# Neural-network predictions for known or invented materials (not simulated directly)

Formula; Symmetry; Functional; Maximum atomic magnetic moment μ_max [μ_B]
triclinic K12 Mo5 O17; P-1; ML-r2SCAN; 0.6